Estimates, from a fitted model

Columns: ML-estimated elastic constant C12 [GPa]; ML-estimated bulk modulus [GPa]; ML-estimated Debye temperature [kelvin]; ML-estimated volume per atom [Å³]; ML-estimated highest phonon frequency [cm⁻¹]
ZnRbCl₃, 10.8 15.6 174 28.2 313
BiSb, 25.2 37.0 154 33.1 117
Ag₀.₄Cu₀.₆GaSe₂, 52 59 233 22.9 258
Pb0.32Cd0.68F2, 57 78 272 14.61 354
Yb₀.₃₇W₀.₆₃, 86 148 222 19.78 242
InAsS₄, 3.72 20.7 203 24.7 421
FePGa₂As₂, 46.3 79 337 18.31 376
Ti3Mn3In2O12, 129 160 503 11.63 728
ScH₃, 28.3 89 708 7.72 1573
Zn₀.₇₄Fe₀.₁₈Mg₀.₀₈Al₁.₉₄Gd₀.₀₅O₄, 166 208 734 9.68 819
Sr2.99Mg0.01Sc1.96Al0.04Sn3O12, 94 155 513 13.12 764
F, 3.57 4.01 157 15.15 1108
Rb₈SeO₆, 14.6 25.7 187 24.3 579
MnAs₀.₅P₀.₅, 45.6 67 396 14.30 389
BiAgK₂Cl₆, 21.3 25.4 169 29.3 280
CIr, 181 311 356 10.64 750
Rh₈Ni₂CrZn₂, 166 219 389 13.38 265
Ta4CdO11, 184 192 349 12.21 898
NiCuTi₂S₆, 40.0 67 340 17.37 398
SmK₃Br₆, 9.0 13.3 142 36.6 187
GaRbSe₂, 15.2 23.8 174 30.2 273
Cu₂MnB, 115 143 405 10.71 513
Zn₄Zr₃Ge₅O₂₀, 108 126 439 12.68 892
Sm₀.₉₅Gd₀.₀₅AlGe, 45.5 83 388 21.5 340